P3121 GeO2(10-10) on Fm-3m SnF3(100) was studied in ML-r2SCAN+rVV10 with HSE06 band edges, where its valence band step from the substrate to the film equals -1.85 eV.